Calculated results with some random noise added

Q: What does approximate hybrid DFT (HSE06) give for a nitrogen vacancy (V_N) in BN [F-43m] (remark: v_N can rearrange into a lower defect)?
A: The double donor level (1+/2+) below E_c is 5.08 eV.

Q: What does approximate hybrid DFT (HSE06) give for Sr on Hf's site next to W on Hf's site in HfZrO4 [Pc] (an ordered alloy) (remark: some electrons of Sr_Hf–W_Hf(-5) may be the host's own; Sr_Hf–W_Hf(-5) may not be converged; some electrons of Sr_Hf–W_Hf(-6) may be the host's own; Sr_Hf–W_Hf(-6) may not be converged)?
A: The transition level (6−/5−) below E_c is -0.2 eV.

Q: What does approximate hybrid DFT (HSE06) give for a hydrogen–vacancy defect pair (Hᵢ–V_O) in wurtzite BeO (remark: the atom fills the vacancy)?
A: The transition level (1−/1+) below E_c is 2.61 eV.

Task: estimate the approximate hybrid DFT (HSE06) result for N on O's site next to N on O's site in monoclinic HfO2 [P21/c].
Answer: transition level (3+/4+) below E_c 4.14 eV

Task: estimate the approximate hybrid DFT (HSE06) result for a fluorine–lithium defect pair (Fᵢ–Li_Zn) in InGaZnO₄ [P2/m] (atomically ordered alloy) (remark: Li_Zn–F_i(0) can rearrange into a lower defect; Li_Zn–F_i can rearrange into a lower defect).
Answer: donor level (0/1+) below E_c 2.39 eV

Q: What does approximate hybrid DFT (HSE06) give for a carbon–beryllium defect pair (C_As–Be_Al) in zinc-blende AlAs [F-43m] (remark: Be_Al–C_As(0) may not be converged)?
A: The acceptor level (1−/0) below E_c is 2.17 eV.

Task: estimate the approximate hybrid DFT (HSE06) result for a vacancy–nitrogen defect pair (V_O–N_O) in MgO [Fm-3m].
Answer: donor level (0/1+) below E_c 3.4 eV